# ML estimates for possibly hypothetical materials

crystal & symmetry & method & static permittivity \\
\hline
As$_2$Ga$_3$Sb & Cc & ML-r²SCAN and r²SCAN+rVV10 & 14.7 \\